Learned estimates of DFT results for known or invented materials:

Task: estimate the ML-r2SCAN result for orthorhombic VAg3Pd2 (Cmmm, #65).
Answer: real part of the relative permittivity at 633 nm -6.0

Q: What does ML-r2SCAN with HSE06 band edges give for c-BN(001) covered by ZrPt3 (remark: this method failed a lab check)?
A: The hole barrier height is 2.30 eV.

Q: What does ML-r2SCAN+rVV10 give for a-Se-Te-As-S (33 at.% Te, 21 at.% As and 8 at.% S, balance Se) (remark: a learned potential made the glass)?
A: The average CN is 2.3.

Task: estimate the ML-r2SCAN result for rhombohedral La4Al3Pb4 (R3, #146).
Answer: volume 30.0 A^3/atom